Estimated by a model fitted to DFT

Q: What does estimated HSE06 give for the Ga-on-Si substitution paired with substitutional Sb on the Si site at nearest-neighbour distance in 4H-SiC?
A: The binding energy of the neutral pair is 3.33 eV.

Q: What does surrogate HSE06 hybrid DFT give for the vanadium interstitial adjacent to a vacant silicon site in α-quartz SiO2 in P3_221 (remark: shallow levels aren't counted)?
A: The (−/0) defect level above the top of the valence band is 4.02 eV.

Task: estimate the ML-predicted HSE06 result for interstitial Be next to interstitial Cr in polar orthorhombic HfO2.
Answer: binding energy (positive if they attract) (Fermi level at mid-gap) -0.17 eV

Task: estimate the ML-HSE06 result for Fe occupying one Ga site with Cr at an interstitial site as its nearest neighbour in hexagonal GaN (remark: shallow levels aren't counted).
Answer: ε(+1/0) measured down from the conduction band edge 0.92 eV

Q: What does surrogate HSE06 give for the Pd_Si-O_i complex in diamond cubic Si (remark: shallow levels aren't counted)?
A: The transition level above valence band (0/-1) is 0.94 eV.

Q: What does ML-estimated HSE06 give for a single In atom replacing Zr and a single Cr interstitial side by side in monoclinic ZrO2 (remark: shallow levels aren't counted)?
A: The location of ε(+3/+2) above the valence band edge is 0.2 eV.

Task: estimate the estimated HSE06 result for a single Fe interstitial next to Y occupying one Al site in α-Al2O3.
Answer: charge-conserving binding energy for Y_Al(0) + Fe_i(+1) → Y_Al–Fe_i(+1) 0.25 eV

Task: estimate the ML-predicted HSE06 result for B at a site normally held by In and the Ba_In substitutional defect side by side in zinc-blende InP.
Answer: binding energy (attraction positive) for B_In(0) + Ba_In(+1) → B_In–Ba_In(+1) 0.64 eV

Task: estimate the ML-HSE06 result for Ti on the B site beside Nb in place of one B atom in bulk hexagonal BN.
Answer: binding energy (positive if they attract) (between neutral defects) 1.13 eV

Task: estimate the ML-predicted r2SCAN result for the 0 state of Ru in interstitial configuration in bulk 2H-WSe2.
Answer: hopping barrier for long-range diffusion 1.46 eV

Q: What does ML-estimated HSE06 give for a complex of Hf in place of one In atom and substitutional Sc on the Ga sublattice in crystalline InGaZnO4, with Ga and Zn ordered in rows?
A: The binding energy (Fermi level at the valence band's top) is 0.12 eV.

Task: estimate the estimated HSE06 result for Ca on Ga's site next to Mo on Ga's site in beta-Ga2O3 (remark: shallow levels aren't counted).
Answer: (+1/0) level measured from the valence band maximum 2.44 eV

Q: What does ML-predicted HSE06 give for one As atom in place of a host Ga atom adjacent to an interstitial Cr atom in zinc-blende GaAs in F-43m?
A: The stabilization energy of the pair in As_Ga(0) + Cr_i(+1) → As_Ga–Cr_i(+1) is 0.82 eV.